Within ML-r2SCAN, LuAuSn (space group F-43m) is found to have a static dielectric constant ε_0 of 20.0. Lu2Zr5Si3AgPd (space group P4/mmm, No. 123) was studied in ML-r2SCAN, where its bulk modulus B_0 equals 115 GPa. The (0001) surface of Pr2Te3O12 (space group P-3m1) (from the bulk band edges) was studied in ML-HSE06 (remark: 4f levels left out), where its ionization potential (IP) equals 7.27 eV. Sb_W in WHgO4 (space group Pca21, No. 29) was studied in an ML model of the study of a defect (r2SCAN+rVV10, against HSE06's band edges, with one trapped carrier's self-interaction removed) (remark: further charges may be stable), where its ΔH_f of the defect at E_F = E_VBM + E_g/2 in its most favorable growth limit equals 0.60 eV. Within ML-r2SCAN+rVV10, the V(110)/LiYF4(112) (scheelite structure) interface (remark: this method failed a lab check) is found to have an interfacial cleavage energy of 0.82 J/m^2. Within ML-r2SCAN+rVV10, BeRb2GeCl6 (space group R3m, No. 160) is found to have an estimated bandgap of 3.91 eV. VBi3(PO4)6 (space group C2) was studied in ML-r2SCAN+U, where its effective mass of electrons equals 5.4 m0. C2H2SnN3 (space group P-1, No. 2) was studied in ML-r2SCAN+rVV10, where its estimated bandgap equals 2.49 eV.